trigonal Te (10-10)/cubic ZrO<sub>2</sub> (111) junction by ML-r2SCAN+rVV10 with HSE06 band edges -> VBO (Te − ZrO<sub>2</sub>) 3.03 eV
K3Sc4Al4Sn3 [Cmmm], (021) surface by ML-r2SCAN+rVV10 -> work function φ 2.95 eV
tetragonal TaPd<sub>6</sub>Zn [P4/mmm], (001)-oriented surface by ML-r2SCAN meta-GGA -> specific surface energy 1.57 J/m2
amorphous 43SiO<sub>2</sub>–42GeO<sub>2</sub>–15CaO (mol%) by ML-r2SCAN with HSE06's shift (remark: a learned potential made the glass; this method failed a lab check) -> predicted optical band gap E<sub>g</sub> from the Tauc plot 5.26 eV
tetragonal In<sub>2</sub>Te<sub>3</sub>Os<sub>2</sub>Pd<sub>5</sub> [I4/mcm], (001)-oriented surface by ML-r2SCAN meta-GGA -> work function φ 4.43 eV
bcc Cr (100) on hexagonal AlN (10-10), fit 2 by ML-r2SCAN+rVV10 with HSE06 band edges (remark: this method failed a lab check) -> n-type SBH 2.57 eV
a-Si<sub>0.61</sub>Mg<sub>0.39</sub>O<sub>0.98</sub>N<sub>0.42</sub> by ML-HSE06 hybrid DFT (remark: a learned potential made the glass) -> predicted E<sub>g</sub> including tail states 4.31 eV
Ti2NbTe [P42/mmc], (110) surface by ML-r2SCAN meta-GGA -> work function φ 3.71 eV
tetragonal AlN [P4<sub>2</sub>/mnm], Mg<sub>Al</sub>, in the growth that favours it most by ML-r2SCAN with HSE06 band edges (remark: further charges may be stable) -> energy of defect formation with the Fermi level at the gap centre 0.68 eV
hexagonal Nb<sub>2</sub>GaC (0001) on rhombohedral SbI<sub>3</sub> (0001) by ML-r2SCAN+rVV10 with HSE06 band edges (remark: this method failed a lab check) -> n-type SBH 0.73 eV
orthorhombic CsMg<sub>2</sub>Ge [Pnma], (101)-oriented surface by ML-r2SCAN meta-GGA -> work function φ 2.04 eV
monolayer GeS on IrO2(110) by ML-r2SCAN+rVV10 -> unrelaxed work of separation W<sub>sep</sub> 2.77 J/m2
MgSi11C11 [P3m1], temperature: 300 by ML-r2SCAN meta-GGA -> average LTC at 300 K excluding isotope scattering, from r2SCAN Boltzmann transport calculations 149 W/mK
rhombohedral Ag<sub>4</sub>ScSn<sub>3</sub>Te<sub>8</sub> [R-3m], (10-14)-oriented surface by ML-r2SCAN meta-GGA -> work function φ 4.90 eV
monoclinic KCr<sub>5</sub>S<sub>8</sub> [C2/m], temperature: 300 by ML-r2SCAN meta-GGA -> average LTC at 300 K excluding isotope scattering, from r2SCAN Boltzmann transport calculations 4.3 W/mK
rhombohedral WBSe<sub>2</sub>S [R3m], H<sub>i</sub> by an ML model of the study of a defect (r2SCAN+rVV10, against HSE06's band edges) (remark: further charges may be stable) -> defect formation energy for a midgap Fermi level, minimized over the allowed atomic chemical potentials 1.98 eV